NaPt4CdSi2 (space group R-3m) / ML-DFT-r2SCAN / minimum plasma energy ħω_p: 2.75 eV
SrMg3Al5Ag2Pd18 (space group Pmc21) / ML-DFT-r2SCAN / minimum plasma energy ħω_p: 3.05 eV
Cu2AuAg3 (space group Cmmm) / ML-DFT-r2SCAN / minimum plasma energy ħω_p: 7.89 eV
BaRh2Al2 (space group Fddd) / ML-DFT-r2SCAN / minimum plasma energy ħω_p: 0.95 eV
BaTi2Ru2 (space group I4/mmm) / ML-DFT-r2SCAN / minimum plasma energy ħω_p: 2.34 eV
La2Ir3PdTi4 (space group P-4m2) / ML-DFT-r2SCAN / minimum plasma energy ħω_p: 2.05 eV
Zr5Ge2P2 (space group P21/m) / ML-DFT-r2SCAN / minimum plasma energy ħω_p: 2.10 eV
Ti5Nb12Si6C2 (space group Amm2) / ML-DFT-r2SCAN / minimum plasma energy ħω_p: 1.98 eV
Ca5Au2Al (space group I4/mcm) / ML-DFT-r2SCAN / minimum plasma energy ħω_p: 2.43 eV
Ba2AgZnSb2 (space group P-6m2) / ML-DFT-r2SCAN / minimum plasma energy ħω_p: 0.67 eV
Hf4Fe3Ru (space group P4/mmm) / ML-DFT-r2SCAN / minimum plasma energy ħω_p: 2.48 eV
TiTc2Pt (space group P42/mmc) / ML-DFT-r2SCAN / minimum plasma energy ħω_p: 3.76 eV
Sc10Ge3Te3 (space group P-62m) / ML-DFT-r2SCAN / minimum plasma energy ħω_p: 1.79 eV
NbV4Se5 (space group P4/mmm) / ML-DFT-r2SCAN / minimum plasma energy ħω_p: 0.61 eV
La2Rh4ZnSi3 (space group P-4m2) / ML-DFT-r2SCAN / minimum plasma energy ħω_p: 2.68 eV
In2Ag4Cu5 (space group Immm) / ML-DFT-r2SCAN / minimum plasma energy ħω_p: 6.20 eV
BaLaCuAl (space group R3m) / ML-r2SCAN+rVV10 / minimum plasma energy ħω_p: 1.87 eV
Ti5Al3Cr5Ge3C (space group Pmc21) / ML-DFT-r2SCAN / minimum plasma energy ħω_p: 0.99 eV
PdAuIn2 (space group Amm2) / ML-DFT-r2SCAN / minimum plasma energy ħω_p: 6.33 eV
Sc8Si2Ge (space group C2/m) / ML-DFT-r2SCAN / minimum plasma energy ħω_p: 1.35 eV
Yb6Pd5Bi (space group Immm) / ML-DFT-r2SCAN / minimum plasma energy ħω_p: 2.06 eV
BiNiCu2 (space group I4/mmm) / ML-DFT-r2SCAN / minimum plasma energy ħω_p: 4.36 eV
W6Pt7 (space group P-3) / ML-DFT-r2SCAN / minimum plasma energy ħω_p: 2.28 eV
Al7Cu60SnPt8 (space group Pmmm) / ML-DFT-r2SCAN / minimum plasma energy ħω_p: 4.83 eV